Estimates from a network trained on simulations for possibly hypothetical materials (not calculations).

[ML-r2SCAN] Mg7Al16SnSi8N32 (I-42m): ion-clamped dielectric constant (r²SCAN) = 4.6
[ML-r2SCAN] strontium vanadate fluorapatite (Sr5V3O12F): ε_∞ = 3.2
[ML-HSE06] La2NiO4 (Immm): ε_∞ = 4.6
[ML-r2SCAN] La4YHg4Sb3S16 (P-1): ion-clamped dielectric constant (r²SCAN) = 7.1
[ML-r2SCAN] ZnHfN2 (#33): ion-clamped dielectric constant (r²SCAN) = 6.1
[ML-r2SCAN] SrCdSe2 (#33): ion-clamped dielectric constant (r²SCAN) = 4.9
[ML-r2SCAN+U and HSE06] Sr3Mg3W2O12 (C2/c): ε_∞ = 3.7
[ML-r2SCAN] K2RhBr5 (#38): ion-clamped dielectric constant (r²SCAN) = 3.8
[ML-r2SCAN] Ac11Y5O24 (#38): ε_∞ = 3.9
[ML-r2SCAN] RbGe3TaO9 (P-6c2): ε_∞ = 3.0
[ML-r2SCAN] ordered AgIn0.5Ga0.5O2 (#164): ε_∞ = 5.4
[ML-r2SCAN] Na6MgCl8 (Fm-3m): ion-clamped dielectric constant (r²SCAN) = 2.4
[ML-HSE06] LuNbO4 (#141): ε_∞ = 3.7
[ML-r2SCAN] Zn2GeS4 (#62): ε_∞ = 5.4
[ML-HSE06, on the structure from r2SCAN+U] Cr2P2O7 (C2/m): high-frequency dielectric constant (HSE06) = 3.0
[ML-r2SCAN+U and HSE06] BaGd3Fe3TiO12 (R3): ε_∞ = 5.2
[ML-r2SCAN] Li6Si2O7 (#148): ε_∞ = 2.5
[ML-r2SCAN] monazite LaPO4: ion-clamped dielectric constant (r²SCAN) = 3.3
[ML-r2SCAN] ordered W0.5Mo0.5SeS (#187): ion-clamped dielectric constant (r²SCAN) = 12
[ML-HSE06] VSbO5 (C2/c): ε_∞ = 3.7
[ML-r2SCAN+U and HSE06] Hg2(PO4)F (#15): ε_∞ = 3.5
[ML-HSE06] Sr7TaCrN8 (P-1): ε_∞ = 5.5
[ML-r2SCAN and HSE06] Ca6RuN5 (#63): ε_∞ = 5.6
[ML-HSE06] BiSiTe3 (#148): ε_∞ = 13
[ML-r2SCAN] ZnGaRhO4 (#74): ion-clamped dielectric constant (r²SCAN) = 5.2
[ML-r2SCAN] Ba2ZnGe2O7 (P-421m): ion-clamped dielectric constant (r²SCAN) = 3.1
[ML-r2SCAN] Ag3InF6 (#146): ion-clamped dielectric constant (r²SCAN) = 3.0
[ML-r2SCAN] C6H18I2N2 (P21/c): ion-clamped dielectric constant (r²SCAN) = 2.8
[ML-r2SCAN+U and HSE06] AcBiCd2O6 (#146): ε_∞ = 4.5
[ML-HSE06] TlBiZr2Se6 (#148): ε_∞ = 9
[ML-HSE06] Al2In4O9 (#12): ε_∞ = 3.6
[ML-r2SCAN0] Ba2TiO4 (#139): ε_∞ = 4.2